Surrogate-model predictions

rutile stannic oxide (P4₂/mnm), Sn-site Sb paired with an interstitial vanadium atom by ML-estimated HSE → binding energy for Sb_{Sn}• + vanadiumᵢ•• -> (Sb_{Sn}-vanadiumᵢ)••• (positive = bound) -0.71 eV
diamond cubic silicon (Fd-3m), interstitial C atom paired with the Si self-interstitial by ML-estimated HSE → binding energy for Cᵢ× + Siᵢ• -> (Cᵢ-Siᵢ)• (positive = bound) 3.22 eV
4H-silicon carbide, C-site B paired with C-site Be by estimated HSE → binding energy for B_{C}′ + Be_{C}× -> (B_{C}-Be_{C})′ (positive = bound) 0.77 eV
quartz-type germania, Ge-site Mn paired with O-site N by surrogate HSE → binding energy for Mn_{Ge}• + N_{O}•• -> (Mn_{Ge}-N_{O})••• (positive = bound) -0.43 eV
InGaZnO4 (P2/m), vacancy of Ga next to a vacancy of Zn, an ordered alloy by ML-HSE → binding energy for V_{Ga}× + V_{Zn}× -> (V_{Ga}-V_{Zn})× (positive = bound) 1.2 eV
wurtzite gallium(III) nitride, N-site I paired with Ga-site Y by ML-HSE → binding energy for Fermi energy at mid-gap (positive = bound) 0.15 eV
bixbyite In2O3 (Ia-3), Be on In's site next to Mg on In's site by ML-HSE → binding energy for Be_{In}• + Mg_{In}× -> (Be_{In}-Mg_{In})• (positive = bound) 0.92 eV
α-aluminum oxide, O-site F paired with an interstitial Cu atom by ML-estimated HSE → binding energy for F_{O}• + Cuᵢ•• -> (F_{O}-Cuᵢ)••• (positive = bound) -0.74 eV
wurtzite aluminum nitride, N-site Se paired with an interstitial C atom by ML-estimated HSE → binding energy for Se_{N}• + Cᵢ•••• -> (Se_{N}-Cᵢ)••••• (positive = bound) -1.94 eV
B1 magnesia, Mg-site Lu paired with an O vacancy by ML-estimated HSE → binding energy for Fermi energy at the valence band edge (positive = bound) -1.16 eV
baddeleyite (zirconium dioxide), Zr-site Ca paired with Zr-site Lu by ML-HSE → binding energy for Fermi energy at mid-gap (positive = bound) -0.31 eV
m-hafnia, Hf-site B paired with Hf-site C by ML-predicted HSE → binding energy for B_{Hf}× + C_{Hf}× -> (B_{Hf}-C_{Hf})× (positive = bound) 1.34 eV
wurtzite ZnO (P63mc), Zn on O's site next to interstitial Cl by ML-estimated HSE → binding energy for Zn_{O}× + Clᵢ• -> (Zn_{O}-Clᵢ)• (positive = bound) 0.99 eV
rhombohedral perovskite LAO, antisite O on the La sublattice paired with Al-site Ta by ML-predicted HSE → binding energy for neutral defects (positive = bound) 4.93 eV
cubic diamond (carbon), substitutional Mg dopant paired with an interstitial Cr atom by ML-predicted HSE → binding energy for Mg_{C}× + Crᵢ•• -> (Mg_{C}-Crᵢ)•• (positive = bound) 4.1 eV
monoclinic gallium(III) oxide, Ga-site Nb paired with Ga-site Zn by ML-predicted HSE → binding energy for neutral defects (positive = bound) 3.2 eV
α-quartz silicon dioxide, Si-site Ag paired with Si-site Nb by ML-HSE → binding energy for neutral defects (positive = bound) 4.63 eV
zinc-blende SiGe (F-43m), Al on Si's site next to interstitial F, an ordered alloy by surrogate HSE → binding energy for neutral defects (positive = bound) 1.36 eV
monoclinic ordered Hf₀.₅Zr₀.₅O₂ (Pc), Hf-site C paired with Hf-site In, alloy in an ordered configuration by ML-predicted HSE → binding energy for C_{Hf}•• + In_{Hf}× -> (C_{Hf}-In_{Hf})•• (positive = bound) 0.85 eV
romarchite (stannous oxide), Sn-site Na paired with Sn-site Si by surrogate HSE → binding energy for Fermi energy at the conduction band edge (positive = bound) 0.2 eV
tungstenite (tungsten disulphide) (P6₃/mmc), W-site K paired with W-site Ti by ML-estimated HSE → binding energy for Fermi energy at mid-gap (positive = bound) 0.69 eV
zircon-type hafnium orthosilicate, O-site S paired with Si-site Zn by estimated HSE → binding energy for S_{O}•••• + Zn_{Si}× -> (S_{O}-Zn_{Si})•••• (positive = bound) 4.9 eV
A-type lanthana, La-site Sb paired with an O vacancy by surrogate HSE → binding energy for neutral defects (positive = bound) 0.99 eV
zinc blende ZnTe, Zn-site Al paired with an interstitial Na atom by ML-predicted HSE → binding energy for Al_{Zn}• + Naᵢ• -> (Al_{Zn}-Naᵢ)•• (positive = bound) -0.31 eV